ML-DFT (r2SCAN) gives Lu7MnPd6Ti5 in P2/m an average elastic wave velocity v_m of 2.22 km/s.
ML-DFT (r2SCAN) gives Ca2CuO4Zn in P4/mmm an average elastic wave velocity v_m of 3.74 km/s.
ML-DFT (r2SCAN) predicts that Ba2P2Ru in I4/mmm has an average elastic wave velocity v_m of 2.29 km/s.
ML-r2SCAN+rVV10 predicts that HgMg2Se3 in Fmm2 has an average elastic wave velocity v_m of 1.97 km/s.
ML-DFT (r2SCAN) gives Bi2La4O3S6V4 in Cmmm an average elastic wave velocity v_m of 2.85 km/s.
ML-r2SCAN+rVV10 predicts that Ga2S5Sr4Te2 in P4/mbm has an average elastic wave velocity v_m of 2.82 km/s.
ML-DFT (r2SCAN) gives AlCo3LaN4Na3 in P4/nmm an average elastic wave velocity v_m of 3.19 km/s.
ML-DFT (r2SCAN) gives Ni6Ti5Zn in Immm an average elastic wave velocity v_m of 3.02 km/s.